Approximate values from a learned model for possibly hypothetical materials (not simulated directly):

ML-GW (G0W0@r2SCAN) run on barium nitride hydride (space group R-3m) finished: estimated band gap = 1.99 eV
ML-r²SCAN run on (001)-oriented Na1 P3 Si2 surface (space group Cc) finished: surface energy = 0.64 J/m²
ML-r2SCAN with HSE06 band edges run on InPO4 (space group Cmcm), N on O's site, in the growth that favours it most (remark: further charges may be stable) finished: formation energy with Fermi level in mid gap = 2.45 eV
ML-r2SCAN+rVV10 run on Pd4Cu2Hg8Zn4S3 (space group P-31m) finished: bulk modulus = 75 GPa
ML-HSE06 run on C22H24Er2O16 (space group P-1) (remark: 4f levels left out) finished: estimated band gap = 4.73 eV
ML-r²SCAN run on platinum, isolated Y solute atom finished: heat of solution from its element = -3.85 eV
ML-r2SCAN+rVV10, from the Fermi surface run on Ga2 Ge1 Po1 (space group I-42d) finished: mean plasma frequency = 1.46 eV
ML-r²SCAN run on Hf1 Pb2 Pd5 (space group I4/mmm) finished: plasma frequency = 3.57 eV
ML-r²SCAN run on a-SiO2-Y2O3-Sc2O3 (molar ratio 78.8:12.7:8.5) (remark: a learned potential made the glass) finished: formation energy = -3.19 eV/atom
ML-r2SCAN+rVV10 run on monoclinic HfSe3(001) on top of chalcopyrite CaGeN2(100) (remark: this method failed a lab check) finished: work of separation = 0.53 J/m²
ML-r²SCAN run on ScHfCN (space group P4/nmm) finished: mean linear thermal expansion at 300 K = 6.6 ppm/K
ML-r2SCAN+rVV10 with HSE06 band edges run on P4/mmm TaRu(101) on R-3c AlF3(0001) (remark: this method failed a lab check) finished: electron barrier = 3.38 eV
ML-r²SCAN run on B4 Mg1 Tc1 (space group Cmmm), Vac_Mg×, Mg-rich finished: formation energy = 2.14 eV
ML-r²SCAN run on NbNiH3 (space group Cmcm) finished: formation energy = -0.21 eV per atom
ML-r²SCAN run on Ga4 Mg1 S7 (space group Pmn21), Vac_S×, S-rich finished: formation energy = 2.07 eV
ML-r²SCAN run on Al1 La2 P3 (space group P-1) finished: mean linear thermal expansion at 300 K = 9.6 ppm/K
ML-r²SCAN run on ScTaNbO6 (space group P42nm) finished: estimated band gap = 0.41 eV
ML-r2SCAN, quasi-harmonic to first order run on Au1 Mg1 Y1 (space group P-62m) finished: mean linear thermal expansion at 300 K by r2SCAN = 13.6 10⁻⁶/K
ML-r2SCAN with HSE06 band edges run on S1 Te1 Zn2 (space group Cm), Pm_Zn (remark: further charges may be stable; 4f levels left out) finished: transition level above valence band (+1/0) = 2.01 eV
ML-r2SCAN+U run on Cr2 O11 Te4 (space group P21/c) finished: bulk modulus = 55 GPa
ML-r²SCAN run on (110)-oriented Bi4 Ca1 Ir1 O12 Re1 Sr1 surface (space group Fm-3m) finished: surface energy = 0.68 J/m²
ML-r2SCAN with HSE06's shift run on amorphous Si39Ti33Al18Mg10 oxide (remark: a learned potential made the glass; this method failed a lab check) finished: estimated Tauc gap = 4.49 eV
ML-r2SCAN with HSE06's shift run on amorphous Co17Sb4Ge54S25 (remark: a learned potential made the glass; this method failed a lab check) finished: estimated Tauc gap = 0.92 eV
ML-r2SCAN+rVV10 run on O1 S1 Sb2 Te1 (space group C2/m) finished: shear modulus = 17.6 GPa
ML-r2SCAN+U+rVV10 run on MgNi3O4 (space group C2/m) finished: formation energy = -1.68 eV per atom
ML-r²SCAN run on (10-11)-oriented P1 Pd1 Rh1 surface (space group P-62m) finished: surface energy = 1.54 J/m²
ML-LDA run on Ag3 Co4 Rh3 Sn6 (space group Pmm2) finished: shear modulus = 58 GPa
ML-r2SCAN with hybrid band edges run on a-PTaO5 deposited on ML WSe2 (remark: a learned potential made the glass; this method failed a lab check) finished: electron barrier = 0.18 eV
ML-r2SCAN+rVV10 run on Pb(111) on top of Co-terminated CoSi(111) (remark: this method failed a lab check) finished: work of separation = 1.66 J/m²
ML-r2SCAN+rVV10 run on As1 Ga3 S4 Se4 Zn1 (space group I-4) finished: electron effective mass = 0.67 electron masses
ML-r2SCAN+rVV10 run on (100)-oriented Ce1 S8 Sb7 Sn1 Y7 surface (space group Pmmn) finished: surface energy = 0.78 J/m²
ML-r2SCAN+rVV10 with HSE06 band edges run on brownmillerite Ba2In2O5(100)/cubic Ba2MgWO6(100) finished: valence offset (film less substrate) = 2.22 eV